PbS₃(101̄) slab (space group P2₁/m, monoclinic), from the bulk band edges by ML-HSE06 -> ionization potential 4.9 eV
1L GaS/Y(0001) by ML-r²SCAN+rVV10 with HSE06 band edges (remark: this method failed a lab check) -> n-type barrier height 1.6 eV
hexagonal Ta₅N₆(101̄0)/tetragonal Ba₂CaWO₆(001) interface by ML-r²SCAN+rVV10 (remark: this method failed a lab check) -> work of separation W_sep 2.9 J/m²
amorphous Si85W15 oxide by ML-r²SCAN+rVV10 (remark: a learned potential made the glass) -> E 57 GPa
amorphous Si93Sr7 oxynitride with 15% N by ML-r²SCAN+rVV10 (remark: a learned potential made the glass) -> dens. 2.5 g cm⁻³
MnFeSe₄ (space group C2/m, monoclinic) by ML-r2SCAN -> electrical resistivity at 300 K 82 μΩ-cm
YSbBr₂F₄ (space group P2₁, monoclinic), Nb_Sb, Δμ at the growth limit of lowest defect ΔH_f by ML-r²SCAN with HSE06 band edges (remark: further charges may be stable) -> defect formation energy at mid-gap 2.3 eV
Cs₈In₂O₇ (space group P2₁/c, monoclinic) by ML-r²SCAN+U -> electron effective mass 0.4 m_e